| Compound | Space group | System | Theory | Remark | Result |
|---|---|---|---|---|---|
| Ca$_{2}$PdSn$_{2}$ | C2/m, no. 12 | (023)-oriented surface | ML-RPBE | - | adsorption energy of CO by RPBE -0.67 eV |
| ThAlIn3BaN6 | P1 | - | ML-DFT (PBEsol) | - | static dielectric constant 21.5 |
| SrRuO$_{4}$ | P2$_{1}$/c, no. 14 | - | ML-r2SCAN meta-GGA | - | shear modulus 21.4 GPa |
| Ba$_{8}$In$_{11}$CuPt$_{2}$ | P$\bar{6}$m2, no. 187 | - | ML-r2SCAN meta-GGA | - | formation energy -0.60 eV per atom |
| Ca4Mn4In19 | I-42m | - | ML-r2SCAN meta-GGA | - | formation energy -0.24 eV per atom |
| TaY on amorphous Al2O3 | - | - | ML-r2SCAN meta-GGA | a learned potential made the glass | unrelaxed work of separation 3.49 J/m² |
| AgFe$_{3}$S$_{6}$ | P$\bar{3}$1c, no. 163 | - | ML-r2SCAN meta-GGA | - | bulk modulus 55 GPa |
| glassy Si$_{0.56}$Y$_{0.2}$Al$_{0.19}$La$_{0.05}$O$_{1.48}$N$_{0.2}$ | - | - | ML-r2SCAN meta-GGA | a learned potential made the glass | predicted gap with tail states 3.85 eV |
| Bi$_{3}$TiF$_{13}$ | Cmcm, no. 63 | - | ML-r2SCAN+rVV10 | - | bulk modulus 54 GPa |
| NbRh on InAs(110) | - | - | ML-r2SCAN meta-GGA | - | interface energy 0.57 J/m² |
| La$_{2}$O$_{2}$(SeO$_{4}$) | C2/c, no. 15 | - | ML-r2SCAN meta-GGA | - | static dielectric constant 14.6 |
| KNbO$_{3}$–Sr$_{0.5}$Pb$_{0.5}$Hf$_{0.75}$Ti$_{0.25}$O$_{3}$ heterointerface on KNbO$_{3}$(001) | - | - | an ML model of a dielectric-dependent hybrid+SOC | this method failed a lab check | hole barrier from the first layer into the second -0.89 eV |
| Sr2GaTaTe6 | P4/mbm | - | ML-HSE06 hybrid DFT | - | predicted band gap 0.04 eV |
| Mn2Sn2O5 | Fmm2 | at 300 K | ML-r2SCAN meta-GGA | - | isotopically pure lattice thermal conductivity 2.73 W/(m K) |
| Zr$_{2}$Cu$_{3}$Pd$_{3}$ | P6$_{3}$/mmc, no. 194 | (20$\bar{2}$1)-oriented surface | ML-r2SCAN meta-GGA | - | surface energy 1.81 J/m² |
| glassy Al$_{2}$O$_{3}$–Ta$_{2}$O$_{5}$ (66 mol% Al$_{2}$O$_{3}$, 34 mol% Ta$_{2}$O$_{5}$) | - | - | ML-r2SCAN+rVV10 | a learned potential made the glass | density 5.33 g/cm³ |
| YAl$_{3}$(BO$_{3}$)$_{4}$ | P$\bar{1}$, no. 2 | - | ML-r2SCAN meta-GGA | - | electronic permittivity 3.10 |
| glassy Ga$_{2}$O$_{3}$–SiO$_{2}$–ZnO (30.7 mol% Ga$_{2}$O$_{3}$, 56.2 mol% SiO$_{2}$, 13.1 mol% ZnO) | - | - | ML-r2SCAN+rVV10 | a learned potential made the glass | formation energy -2.39 eV/atom |
| FePaAsO5 | C2/c | (010) surface | ML-r2SCAN meta-GGA | - | surface energy 0.47 J/m² |
| BaV6Te2O17F3 | I222 | - | ML-r2SCAN+U+rVV10 | - | hole mass 14.9 m_e |
| Sc$_{2}$Se$_{3}$ | Fddd, no. 70 | interstitial magnesium | an ML model of the study of a defect (r2SCAN, against HSE06's band edges) | further charges may be stable | defect's formation energy in mid-gap, under the growth that favours it -1.02 eV |
| ZrMoO$_{4}$ | F$\bar{4}$3m, no. 216 | - | ML-r2SCAN+U | - | formation energy -2.75 eV per atom |
| berlinite-type GaPO$_{4}$(01$\bar{1}$2) with a TiN(001) overlayer | - | - | ML-r2SCAN+rVV10 | this method failed a lab check | work of separation 1.22 J/m² |
| MgB$_{2}$O$_{4}$ | P2$_{1}$, no. 4 | (010)-oriented surface | ML-r2SCAN meta-GGA | - | surface energy 0.98 J/m² |
| BiScO$_{3}$–PbTiO$_{3}$ heterointerface on KTa$_{0.75}$Sb$_{0.25}$O$_{3}$(001) | - | - | an ML model of a dielectric-dependent hybrid+SOC | this method failed a lab check | electron barrier from the first layer into the second -0.87 eV |
| Na$_{5}$AgO$_{4}$ | C2/m, no. 12 | - | ML-r2SCAN meta-GGA | - | electronic permittivity 3.47 |
| Fd$\bar{3}$m ScNi$_{2}$(110)/P4$_{1}$2$_{1}$2 SiO$_{2}$(100) | - | - | ML-r2SCAN+rVV10 | this method failed a lab check | work of separation 3.41 J/m² |
| glassy Hf$_{0.39}$Zr$_{0.35}$La$_{0.26}$O$_{1.14}$N$_{0.49}$ | - | - | ML-r2SCAN+rVV10 | a learned potential made the glass | Young's modulus 123 GPa |
| K$_{6}$SeTe$_{2}$ | Fm$\bar{3}$m, no. 225 | - | ML-r2SCAN+rVV10 | - | hole mass 7.6 m_e |
| Pnma SrHfO$_{3}$(010)/Pnma SnSe(100) | - | - | ML-r2SCAN+rVV10 with HSE06 band edges | - | valence offset (film less substrate) -2.83 eV |
| Cs$_{2}$Cd$_{2}$O$_{3}$ | P2$_{1}$/c, no. 14 | - | ML-HSE06 hybrid DFT | - | predicted band gap 2.05 eV |
| La6Hf3Cu6O19 | P-421m | - | ML-r2SCAN meta-GGA | - | predicted band gap 0.00 eV |